Crystal & Space group & Functional & Mass density [g/cm³] \\
\hline
EuTaF6 & R-3m & ML-r2SCAN & 5.23 \\